Estimates for ideal, clean interfaces

surrogate r²SCAN+rVV10 gives Fm3̄m platinum(111)/P3̄1c Ti₆O(0001) a work of separation (WoS) of 6.52 J/m2.